Surrogate-model predictions

* hexagonal YSi2 (10-11) deposited on orthorhombic NiGe (101): ML-estimated r²SCAN+rVV10 W_sep 2.34 J/m^2
* C2/m Y2Si2O7(110) on P41212 TeO2(110): ML-estimated r²SCAN+rVV10 W_sep 1.01 J/m^2
* orthorhombic NiGe (001) deposited on cubic GaP (110): ML-estimated r²SCAN+rVV10 (remark: this method failed a lab check: work of separation) W_sep 1.23 J/m^2
* tetragonal Hf2Ge (101) deposited on tetragonal ZnGa2S4 (100): ML-estimated r²SCAN+rVV10 (remark: this method failed a lab check: work of separation) W_sep 1.52 J/m^2
* cubic YH2 (111) deposited on MgCu2-type YPt2 (100): ML-estimated r²SCAN+rVV10 W_sep 2.2 J/m^2
* β-DyH2 (110) deposited on face-centered cubic Pt (100): ML-estimated r²SCAN+rVV10 W_sep 3.63 J/m^2
* hexagonal MoN (10-10) deposited on tetragonal InGaP2 (001) [zincblende (100)]: ML-estimated r²SCAN+rVV10 (remark: this method failed a lab check: work of separation) W_sep 1.41 J/m^2
* β-DyH2 (111) deposited on hexagonal K3Sb (10-10): ML-estimated r²SCAN+rVV10 (remark: this method failed a lab check: work of separation) W_sep 0.45 J/m^2
* tetragonal CuAu (110) deposited on face-centered cubic Pd (111): ML-estimated r²SCAN+rVV10 W_sep 3.33 J/m^2
* monoclinic SrBi2O4 (100) deposited on orthorhombic FeP2 (101): ML-estimated r²SCAN+rVV10 W_sep 0.45 J/m^2
* hexagonal TaS2 (0001) deposited on orthorhombic Sr3P4 (010): ML-estimated r²SCAN+rVV10 (remark: this method failed a lab check: work of separation) W_sep 1.04 J/m^2
* Pm-3m MgAg(111) on Fm-3m CaO(100): ML-estimated r²SCAN+rVV10 (remark: this method failed a lab check: work of separation) W_sep 0.84 J/m^2